Estimated by a model fitted to DFT

crystal, case, theory, reaction energy gain for Ba_Hf(0) + Na_i(+1) → Ba_Hf–Na_i(+1) [eV]
monoclinic HfO2, 1NN complex of one Na atom in an interstitial position with Ba occupying one Hf site, ML-predicted HSE06, 0.37